# A fitted model's guesses (not simulated directly)

| crystal | symmetry | theory | remark | result |
|---|---|---|---|---|
| tetragonal Ac1 Cr2 Lu1 O8 | #119 | ML-r2SCAN+U | - | distance to the next valence band of its spin 1.276 eV |
| monoclinic Ge2 Ra2 S5 Zr1 | #12 | ML-r²SCAN | - | widest phonon gap 13 cm-1 |
| P-3m1 ZrS2(0001) on P63mc ZnO(10-10) | - | ML-r2SCAN+rVV10 with HSE06 band edges | - | conduction offset (film less substrate) -0.86 eV |
| glassy As34Ge15Te51 | - | ML-r2SCAN+rVV10 | a learned potential made the glass | mean coordination 2.7 |